Estimates, from a fitted model

# ML-estimated band gap [electron-volts]
Cd3Cu3Ge2S6Se3: 1.81
CoC5IO5: 3.67
Li7ReSn4N10: 1.87
C0.4Ga0.6N: 3.77
Na2HgSe2H4O2: 2.35
TlAuSe2: 0.81
SnSi0.03Ge2.97Te4: 0.53
AlLiCl3: 4.97
Sn0.9Ti0.1CdO3: 3.42
NaTeH2O3N: 3.93
NiSe0.8S0.2: 0.07
BiSeCl: 1.52
BiLiSe2: 0.21
SnZn3MgAs4: 0.86
Cs0.85SbPd0.15: 0.75
Y1.4In0.6NiMnO6: 1.61
Rb1.92K0.08AgPS4: 2.66
BaCdSe2 [Pmc21]: 2.26
CuDyEuAs3S6: 1.64
K3PO4: 6.10
Zn0.3Ga0.7S0.41P0.59: 2.38
rhombohedral Mg4NaAs3 [#166]: 1.57
Tl2Te0.5Se0.5I6: 1.43
Fe0.8In0.2La0.98O3: 2.24